# ML estimates (not first-principles results)

[ML-r²SCAN+rVV10] MgGaSi2Se6 (space group C2/m): hole effective mass = 2.23 m0
[ML-r²SCAN] TaNb2Be9 (space group R-3m, No. 166): Drude plasma frequency = 3.39 eV